Machine-learned estimates follow: all values approximate what the named method would give, and none is a calculation or measurement. Some random noise has been added.

For Be substituting for Ge at an interface site in the WNi4 (relaxed from COD 1523560)/Ge(111) stack (remark: an idealized interface), we find the estimated r2SCAN segregation energy (energy change on moving the dopant from inside the semiconductor to its most stable interface site) to be about -0.6 eV.
Estimated r2SCAN solute segregation energy (energy with the dopant at its preferred interface site less that with it in the semiconductor) for a single Bi atom replacing Si at an interface site in the Cr3Ge/SiGe(001) stack (remark: an idealized interface): about -1.5 eV.
For a defect pair in SiGe, ordered as zinc blende (the real alloy is random) with the Zn interstitial next to a single N atom replacing Si, we find the estimated HSE06 neutral-pair binding energy to be 3.0 eV.
Going by estimated HSE06, the defect-pair binding energy for Pd substituting for N directly beside an empty Si lattice site in orthorhombic Si2N2O (remark: all defects neutral) should be about 5.81 eV.
Question: For the Au(001)/rock salt-type NaCl(110) interface with 9.1 F atoms per square nanometre (remark: not checked against measurements), what is the work of separation after relaxation in estimated r2SCAN? Answer: 0.74 J/m2.
In the estimated HSE06 description of a complex of C occupying one O site and an interstitial F atom at nearest-neighbour separation in bixbyite Y2O3 (remark: all defects neutral), the pairwise binding energy is about 1.0 eV.
Based on estimated r2SCAN, the interface segregation energy (referenced to the dopant inside the semiconductor, negative if the best interface site attracts it) for a single Ru interstitial in the interfacial region of amorphous Ga2O3/Si(001) (remark: an idealized interface; a learned potential made the glass) is estimated at about -0.12 eV.
We report the estimated HSE06 complex binding energy (sum of the two neutral formation energies minus that of the neutral pair) for Si (Fd-3m) containing an interstitial W atom and a single W interstitial as nearest neighbours as about 0.58 eV.
Turning to interstitial F and W at an interstitial site side by side in Ge, the estimated HSE06 pair binding strength (energy by which the neutral pair lies below its separate neutral constituents) amounts to 1.0 eV.
